Surrogate-model predictions

Crystal & Symmetry & System & Method & Result \\
\hline
cubic ZnTe & F$\bar{4}$3m & complex formed by Zn-site Hf and Zn-site Sc & surrogate HSE06 & binding energy (positive if they attract) (between neutral defects) 0.06 eV \\
wurtzite AlN & P6$_{3}$mc & complex formed by Al-site Ge and the Co interstitial & estimated HSE06 & binding energy (positive if they attract) (Ge_Al(+1) + Co_i(+2) → Ge_Al–Co_i(+3)) -1.32 eV \\
2H-WS$_{2}$ & P6$_{3}$/mmc & complex formed by W-site Zn and W-site Zr & surrogate HSE06 & binding energy (positive if they attract) (Zn_W(0) + Zr_W(-1) → Zn_W–Zr_W(-1)) 0.7 eV \\
monoclinic HfO2 & P21/c & La on Hf's site next to interstitial vanadium (V, which isn't a vacancy) & ML-predicted HSE06 & binding energy (positive if they attract) (La_Hf(-1) + vanadium_i(+1) → La_Hf–vanadium_i(0)) 0.59 eV \\
monoclinic InGaZnO$_{4}$ & P2/m & complex formed by O-site S and the H interstitial, chemically ordered alloy & ML-HSE06 & binding energy (positive if they attract) (S_O(+2) + H_i(+1) → S_O–H_i(+3)) -0.46 eV \\
4H-SiC & P63mc & As on C's site next to interstitial N & estimated HSE06 & binding energy (positive if they attract) (As_C(+1) + N_i(0) → As_C–N_i(+1)) -0.49 eV \\
2H-WSe2 & P63/mmc & P on Se's site next to Si on Se's site & ML-HSE06 & binding energy (positive if they attract) (P_Se(0) + Si_Se(0) → P_Se–Si_Se(0)) 0.51 eV \\
rutile TiO2 & P42/mnm & As on O's site next to Hf on Ti's site & ML-HSE06 & binding energy (positive if they attract) (between neutral defects) -0.1 eV \\
monoclinic ZrO2 & P21/c & La on Zr's site next to Mn on Zr's site & ML-HSE06 & binding energy (positive if they attract) (Fermi level at the conduction band's bottom) -0.2 eV \\
low quartz (SiO$_{2}$) & - & complex formed by Si-site Hf and the vanadium interstitial & ML-predicted HSE06 & binding energy (positive if they attract) (between neutral defects) 0.62 eV \\
ceria (CeO$_{2}$) & Fm$\bar{3}$m & complex formed by Ce-site Ba and Ce-site Hf & ML-estimated HSE06 & binding energy (positive if they attract) (Ba_Ce(-2) + Hf_Ce(0) → Ba_Ce–Hf_Ce(-2)) 0.37 eV \\
c-In$_{2}$O$_{3}$ & - & complex formed by In-site Re and In-site Si & ML-estimated HSE06 & binding energy (positive if they attract) (Re_In(+3) + Si_In(+1) → Re_In–Si_In(+4)) -0.23 eV \\